Estimated by a model fitted to DFT

Nb(110) on CaO(110) (rock salt structure) / ML-r2SCAN+rVV10 (remark: this method failed a lab check: a work of adhesion's change between two substrates) / interfacial work of separation 1.79 J m-2
cubic GaAs(110)/cubic Pr2O3(110) stack / ML-r2SCAN+rVV10 / interfacial work of separation 1.38 J m-2
Be(0001)–CdF2(111) (fluorite structure) interface / ML-r2SCAN+rVV10 (remark: this method failed a lab check: a work of adhesion's change between two substrates) / interfacial work of separation 0.8 J m-2
monoclinic ScAl3N4(010) [wurtzite (11-20)]/orthorhombic CdP2(100) stack / ML-r2SCAN+rVV10 / interfacial work of separation 1.06 J m-2
hexagonal Ho(10-10)/α-Th(111) stack / ML-r2SCAN+rVV10 / interfacial work of separation 2.33 J m-2
hexagonal HfB2(10-11)/hexagonal Tm(10-10) stack / ML-r2SCAN+rVV10 / interfacial work of separation 3.32 J m-2
orthorhombic ZrPtGe(101)/orthorhombic Ru2Si(001) stack / ML-r2SCAN+rVV10 / interfacial work of separation 3.95 J m-2
trigonal Ta2C(0001)/monoclinic CaGa4O7(100) stack / ML-r2SCAN+rVV10 (remark: this method failed a lab check: work of separation) / interfacial work of separation 3.27 J m-2
fcc Cu(100)/trigonal Li2CeP2(0001) stack / ML-r2SCAN+rVV10 (remark: this method failed a lab check: work of separation) / interfacial work of separation 1.36 J m-2
hexagonal ZrB2(10-11)/mullite-type Bi2Al4O9(010) stack / ML-r2SCAN+rVV10 (remark: this method failed a lab check: work of separation) / interfacial work of separation 0.78 J m-2
tetragonal Ta2B(001)/AlB2-type YbSi2(11-21) stack / ML-r2SCAN+rVV10 / interfacial work of separation 3.59 J m-2
hexagonal NbB2(10-11)/CsCl-type HoRh(111) stack / ML-r2SCAN+rVV10 / interfacial work of separation 3.35 J m-2